These calculated values have been blurred a little, so none is exact.

What does approximate r²SCAN+rVV10 with HSE06 band edges give for the valence-band edge of WSe2 above that of ZrSe2 of ZrSe2 on WSe2 (remark: this method failed a lab check: barrier for holes)? 0.66 eV.
With approximate HSE06, the metastable (+3/+2) triple donor level below the conduction band for the hydrogen-nitrogen pair (H_{i}–N_{O}) in rock-salt MgO is about 6.8 eV.
With approximate r²SCAN+rVV10 with HSE06 band edges, the conduction-band edge of La2Hf2O7 above that of Lu2WO6 for Fd-3m La2Hf2O7(110) on P2/c Lu2WO6(001) is about 1.55 eV.
With exchange and correlation described by approximate r²SCAN, the energy at the Ga site in the second atomic layer of GaSb relative to the main interface site for Si in place of Ga at the interface of InAs on GaSb(001) (1.33×10¹⁴ per cm²) is about 0.01 eV.
Modelling ZrO2 covered by crystalline Ta3HfN4 (remark: a learned potential made the glass) with approximate r²SCAN, one finds that the ideal work of separation with unrelaxed surfaces is about 1.44 J/m^2.
Evaluating the energy for In-site substitution in the In0.5Ga0.5P interior with respect to the main interfacial site for Ge_Ga or Ge_In at the In0.5Ga0.5P/GaAs(001) interface (areal density 1.56 × 10¹⁴ cm⁻²) with approximate HSE06 gives about 0.09 eV.
Within the approximate HSE06 approximation, the binding energy (neutral pair from neutral constituents, energy cost of separating the pair) for In on Ga's site next to a vacancy of N in wurtzite GaN (P63mc) takes the value about 0.90 eV.
The approximate r²SCAN number for the energy for Ge-site substitution in the second atomic layer of Ge with respect to the main interfacial site of the GaAs/Ge(110) heterojunction with Al replacing an interfacial Ge atom (areal density 1.46 × 10¹⁴ cm⁻²) is 0.2 eV.
When the hydrogen-titanium pair (H_{i}–Ti_{Si}) in β-N4Si3 is treated with approximate HSE06, the binding energy (neutral pair from neutral constituents, energy cost of separating the pair) is about 1.39 eV.
If approximate r²SCAN is used for the titanium-silicon pair (Ti_{Si}–Si_{C}) in 4H-CSi, the resulting (+3/+1) transition level above the valence band is 0.08 eV.
The valence-band edge of AlGa3N4 above that of CaO for the monoclinic AlGa3N4(010) [wurtzite (11-20)]/cubic CaO(100) heterojunction, according to approximate r²SCAN+rVV10 with HSE06 band edges, is -0.15 eV.
Approximate r²SCAN ΔG_seg (bulk → GB) for selenium in gold at 850 K: about -0.45 eV.
In the case of the Al-for-Ge substitution at site 2 in plane 1 of the a-Ti0.50(Si,Ge)0.50-on-Si0.5Ge0.5 contact (coordination 3 Ti + 2 Ge + 1 Si, sample 10), the ΔSBH for electrons from approximate r²SCAN (VASP, relaxed) is about 0.0 eV.
At the approximate HSE06 level, the migration barrier in the (0 0 1) plane for Mo_{i} migration in wurtzite OZn (charge state +3, unpaired electrons: 3) (remark: In r2SCAN a form with the displaced host atom further from the guest, or the host further rearranged, lies up to 0.2 eV below the lowest compact form) is about 0.92 eV.
Method: approximate PBE0; property: binding energy ((C_{Al}-F_{O})⁰ formed from C_{Al}⁻¹ + F_{O}⁺¹, energy cost of separating the pair); structure: the fluorine-carbon pair (F_{O}–C_{Al}) in α-Al2O3 (remark: C_Al–F_O can rearrange into a lower defect); value: about 1.3 eV.
Modelling HfO2 covered by Cu3Al (remark: a learned potential made the glass) with approximate r²SCAN, one finds that the ideal work of separation with unrelaxed surfaces is 1.42 J/m^2.
Result for Sn substituting for Si on the film side of the interface between Si and amorphous Ti0.50Si0.50 (sample 23, site 3, coordinated by 5 Ti and 2 Si), approximate r²SCAN (VASP, relaxed) level, ΔSBH for electrons: 0.01 eV.
